Surrogate-model predictions

- diamond-cubic Ge, Zn atom occupying a Ge site paired with an extra, interstitial C atom: estimated HSE06 binding energy of the pair in charge state 0 1.38 eV
- 4H-SiC, As_Si substitution next to magnesium replacing a silicon atom: ML-estimated HSE06 binding energy of the complex formed via As_Si(+1) + Mg_Si(0) → As_Si–Mg_Si(+1) 0.17 eV
- wurtzite AlN, As on Al's site next to Li on Al's site: ML-predicted HSE06 binding energy associated with As_Al(0) + Li_Al(-2) → As_Al–Li_Al(-2) 0.34 eV
- zircon, ZrSiO4, 1NN complex of one Fe atom in place of a host Zr atom with the K_i defect: ML-predicted HSE06 association energy for Fe_Zr(-2) + K_i(+1) → Fe_Zr–K_i(-1) 1.47 eV